crystal, space group, theory, Debye temperature [K]
Ba10(PO4)6As, P-3, ML-r²SCAN, 335
BiMgGdO4, Imma, ML-r²SCAN, 336
Th3RhTe2, C2/m, ML-r²SCAN+rVV10, 198
Y2BaSe3, P-3m1, ML-r²SCAN, 275